Properties predicted by machine learning for real and hypothetical materials (not first-principles results)

With ML-r2SCAN with HSE06's shift, we obtain for aluminum silicon oxynitride glass (Al₀.₇₉Si₀.₂₁O₀.₇₈₆N₀.₅₄₆) (remark: a learned potential made the glass; this method failed a lab check) a predicted Tauc gap of 4.7 eV.
With ML-r2SCAN with HSE06's shift, we obtain for amorphous Sb49As8S43 (remark: a learned potential made the glass; this method failed a lab check) a predicted Tauc gap of 0.9 eV.